# Learned estimates of DFT results (not simulated directly)

Calculations on orthorhombic VFeMg in Imma with ML-r²SCAN yield a negative ratio of transverse to axial strain of 0.25.

With ML-r2SCAN+U, we obtain for tetragonal VTm₂DySi₂O₉ in P-4m2 a negative ratio of transverse to axial strain of 0.29.

Calculations on orthorhombic PdPbP₂O₇ in Pnma with ML-r²SCAN yield a negative ratio of transverse to axial strain of 0.31.

Calculations on orthorhombic MoV₆Ta in Amm2 with ML-r²SCAN yield a negative ratio of transverse to axial strain of 0.36.